This document contains no calculations or measurements, only machine-learned estimates of what each named method would give. Some random noise has been added.

If surrogate HSE06 hybrid DFT is used for an arsenic-for-silicon substitution adjacent to a tantalum-for-silicon substitution (As<sub>Si</sub>–Ta<sub>Si</sub>) in zincblende SiGe (alloy with ordered site occupancy), the resulting E<sub>b</sub> for neutral pair from neutral constituents (> 0 is attractive) is 0.7 eV.
Property: sequential binding energy (energy with which the preformed neutral cluster holds one further neutral interstitial); system: Ti at an interstitial site added to a cluster of four Se substituted next to a vacancy in diamond-cubic Ge (Fd-3m); surrogate HSE06 hybrid DFT value: 1.92 eV.
With surrogate HSE06 hybrid DFT, the total vacancy-dopant binding energy for a vacancy whose nearest neighbours include three Zn and one Ge in silicon (remark: all defects neutral) is 6.1 eV.
The predicted interstitial trapping energy (energy before capture minus energy after, neutral charge states throughout) for an interstitial Ta atom added to a vacancy decorated with four Mg on adjacent substitutional sites in diamond-cubic germanium (Fd-3m), using surrogate HSE06 hybrid DFT, is 2.8 eV.
System: the vacancy-centred N4V cluster in Si after capturing interstitial B (remark: all defects neutral); functional: surrogate HSE06 hybrid DFT; binding energy of the added interstitial: about 3.34 eV.
What does surrogate HSE06 hybrid DFT give for the total cluster binding energy of the Ga2BV complex in elemental silicon (remark: all defects neutral)? 3.4 eV.
According to surrogate HSE06 hybrid DFT, the pairing energy (neutral pair from neutral constituents, positive if bound) for the boron interstitial complexed with palladium incorporated on the silicon sublattice (B_i–Pd_Si) in zincblende SiGe (an ordered alloy) equals about 3.3 eV.
Estimated pairing energy (neutral defects, positive means attraction) for a Zr–Ta defect pair (Zr_i–Ta_i) in diamond-cubic germanium (Fd-3m, No. 227) (surrogate HSE06 hybrid DFT): 1.9 eV.
The predicted interstitial-to-cluster binding energy for an extra Mn atom between lattice sites attached to the dopant-decorated vacancy SV in diamond-cubic Ge (Fd-3m) (remark: all defects neutral), using surrogate HSE06 hybrid DFT, is 3.3 eV.
The interstitial trapping energy (energy before capture minus energy after, neutral charge states throughout) for the complex formed when Ni at an interstitial site joins the vacancy-centred GaV cluster in diamond cubic Si (Fd-3m, no. 227), according to surrogate HSE06 hybrid DFT, is about 3.1 eV.
Our surrogate HSE06 hybrid DFT estimate of the association energy (neutral pair from neutral constituents, positive = bound) for a complex of a Si vacancy defect and substitutional La on the Si site in zinc-blende SiGe (an ordered alloy) is about 3.2 eV.
The short answer is that the surrogate HSE06 hybrid DFT neutral-interstitial binding energy for interstitial Zn bound to the vacancy-centred TeV cluster in Si is about 4.69 eV.
Turning to a monovacancy with two S and one N substituted in its first shell in Si (remark: all defects neutral), the surrogate HSE06 hybrid DFT overall binding energy amounts to about 7.71 eV.
